According to ML-r2SCAN, Sr$_{2}$Ga$_{3}$Si$_{2}$Ge$_{2}$ (C2/m) has a bulk modulus K of 57 GPa.

At the ML-r2SCAN level, Gd$_{3}$Zn$_{11}$ (017) (Immm) shows a surface formation energy of 1.2 J/m^2.

At the ML-r2SCAN level, Na2CaThHF9 (Cc) shows an effective mass of a hole (m*$_{h}$) of 16 m₀.

According to ML-r2SCAN, CaAlCrO$_{4}$ (P2$_{1}$/m) has an elastic shear modulus of 80 GPa.